Values estimated by a neural network for materials that may not exist:

Within ML-r2SCAN, quasi-harmonic to first order, NdCo2B2 (P21/c) is found to have a r²SCAN orientation-averaged coefficient of linear thermal expansion at 300 K of 7.7 10⁻⁶/K.
Ca2Sc7SN11 (P1) was studied in ML-r2SCAN, where its direction-averaged phonon thermal conductivity of the isotopically pure crystal at 300 K from the Boltzmann transport equation with r2SCAN equals 6.5 W/m·K.